## S2Zn3Ge2 [P63/mmc]
ML-r2SCAN meta-GGA results
states at Fermi level with spin-orbit coupling: 0.10 per eV per atom